Approximate values from a learned model for possibly hypothetical materials:

Calculations on PaNb₃ICl₆ (No. 156) with ML-r2SCAN+rVV10 yield a distance to the next conduction band of 0.09 eV.

With ML-r2SCAN meta-GGA, we obtain for K₃RbNa₂F₆ (No. 217) a distance to the next conduction band of 2.22 eV.

Calculations on InYLi₄O₄F₂ (No. 63) with ML-r2SCAN meta-GGA yield a distance to the next conduction band of 1.39 eV.

With ML-r2SCAN+rVV10, we obtain for C₁₇K₁₃BrFNO₃ (No. 2) a distance to the next conduction band of 0.07 eV.

Calculations on Te₁₁H₁₂Cl₄O (No. 2) with ML-r2SCAN+rVV10 yield a distance to the next conduction band of 0.11 eV.

Calculations on Na3Ge5SbO14 (P321) with ML-r2SCAN meta-GGA yield a distance to the next conduction band of 2.19 eV.

Calculations on ZnMgRb₃K₃Br₁₀ (No. 7) with ML-r2SCAN+rVV10 yield a distance to the next conduction band of 0.82 eV.

Calculations on GaSr₃N₃ (No. 176) with ML-r2SCAN meta-GGA yield a distance to the next conduction band of 1.49 eV.

With ML-r2SCAN meta-GGA, we obtain for RhKBaF₆ (No. 149) a distance to the next conduction band of 0.03 eV.

With ML-r2SCAN+rVV10, we obtain for ZnAs₂Pb₉Se₁₆ (No. 1) a distance to the next conduction band of 0.22 eV.

Calculations on Gd5Te2H11 (R-3m) with ML-r2SCAN meta-GGA yield a distance to the next conduction band of 0.11 eV.

With ML-r2SCAN meta-GGA, we obtain for MgCaO2 (Cm) a distance to the next conduction band of 1.81 eV.

With ML-r2SCAN+rVV10, we obtain for Ac₄H₁₂O₃Si (No. 14) a distance to the next conduction band of 0.11 eV.

With ML-r2SCAN meta-GGA, we obtain for Cs18Mg3Tl18Sn18H6Rh2 (C2) a distance to the next conduction band of 0.15 eV.

Calculations on NpCs₃S₄ (No. 65) with ML-r2SCAN+rVV10 yield a distance to the next conduction band of 0.12 eV.

With ML-r2SCAN+rVV10, we obtain for Cu3GaO3 (P-1) a distance to the next conduction band of 1.07 eV.